Estimated by a model fitted to DFT

Si2N2O (space group Cmc21), interstitial Cu carrying total charge -1, orthorhombic by ML-predicted HSE06 -> activation energy for migration 0.44 eV
hexagonal BN, P_N-Y_B complex by ML-HSE06 -> equilibrium binding energy at mid-gap 0.26 eV
4H-SiC, complex of Cl at an interstitial site and a single F atom replacing C at nearest-neighbour separation by ML-estimated HSE06 -> binding energy with the Fermi level at the valence band's top -0.01 eV
α-quartz SiO$_{2}$ (space group P3$_{2}$21), defect pair of the Be interstitial and the vanadium interstitial by ML-HSE06 -> pairing energy (isolated defects minus complex) for Be$_{i}^{+2}$ + vanadium$_{i}^{+2}$ → (Be$_{i}$-vanadium$_{i}$)$^{+4}$ -2.33 eV
wurtzite GaN, complex of a single Ga interstitial and the Cr_i defect at nearest-neighbour separation by surrogate HSE06 -> binding energy for E_F pinned at the conduction band's bottom 1.54 eV
C (space group Fd-3m), extra, interstitial F atom beside O on the C site by ML-predicted HSE06 (remark: shallow levels aren't counted) -> transition level below conduction band (-1/-2) 0.06 eV
2H-MoS2 (space group P63/mmc), Mn on the Mo sublattice directly beside interstitial H by ML-predicted HSE06 (remark: shallow levels aren't counted) -> transition level above valence band (+1/0) 0.14 eV
Al2O3 (space group R-3c), As migration by the vacancy mechanism, corundum, on Al's site, paired with a vacancy of Al, charge -1 by estimated r2SCAN -> migration barrier 2.56 eV
c-In2O3, Fe_i interstitial beside Ge substituting for In by ML-HSE06 -> binding energy for E_F pinned at the conduction band's bottom 0.21 eV
ceria (CeO2) (space group Fm-3m), Cu on Ce's site next to a vacancy of Ce by ML-estimated HSE06 (remark: shallow levels aren't counted) -> transition level above valence band (-5/-6) 2.3 eV
HfZrO4 (space group Pc), single In atom replacing Zr paired with the V_Hf defect at nearest-neighbour distance, an ordered alloy by ML-predicted HSE06 -> binding energy, neutral complex from neutral partners 0.82 eV
cubic Y2O3, extra, interstitial beryllium atom beside a carbon atom occupying an oxygen site by ML-HSE06 (remark: shallow levels aren't counted) -> thermodynamic charge transition level (+1/0) from the valence band 2.76 eV
silicon, complex of Al at a Si site and a Zn atom occupying a Si site by estimated HSE06 -> complex binding energy with E_F at the conduction band's bottom -0.46 eV
ferroelectric orthorhombic HfO2, Y on Hf's site next to interstitial Fe by ML-estimated HSE06 -> binding energy (positive if they attract) (Y_Hf(-1) + Fe_i(0) → Y_Hf–Fe_i(-1)) 0.18 eV
SiGe, ordered as zinc blende (the real alloy is random), nearest-neighbor pair of phosphorus on the germanium site and lutetium in place of one germanium atom by ML-estimated HSE06 (remark: shallow levels aren't counted) -> transition level above valence band (+1/0) 0.03 eV
Cu2O (space group Pn-3m), nearest-neighbor pair of W replacing a Cu atom and K replacing a Cu atom by surrogate HSE06 (remark: shallow levels aren't counted) -> CBM-referenced depth of ε(0/-1) 0.05 eV